Estimates for ideal, clean interfaces

Task: estimate the ML-estimated r2SCAN+rVV10 result for B-terminated ZrB2(0001) with a Pt(001) overlayer (remark: this method has passed no lab check, and failed one on pairs that react).
Answer: work of separation 5 J/m²

Q: What does ML-estimated r2SCAN+rVV10 give for trigonal AgScSe2(10-10) on top of tetragonal LuPO4(100)?
A: The work of separation is 0.5 J/m².